Surrogate-model predictions

RhSi(111) grown on Sb₂Te₂Se(0001)
functional: surrogate r2SCAN+rVV10
remark: this method failed a lab check: work of separation
separation work: 1.2 J/m²